interface of In$_{0.375}$Ga$_{0.625}$As$_{0.8125}$Sb$_{0.1875}$ with ZnCdSe (56.25% Zn), strained to Hg$_{0.0625}$Cd$_{0.9375}$S (001)
functional: ML-HSE06 + spin-orbit coupling
remark: this method failed a lab check
barrier height for electrons going from In$_{0.375}$Ga$_{0.625}$As$_{0.8125}$Sb$_{0.1875}$ to Zn$_{0.5625}$Cd$_{0.4375}$Se: 0.17 eV